# Output of a DFT surrogate for materials that may not exist (not calculations)

With ML-r2SCAN+rVV10, we obtain for Pd3AuBa (P2_1/m, no. 11) an imaginary part of the interband dielectric function at 3 eV of 11.5.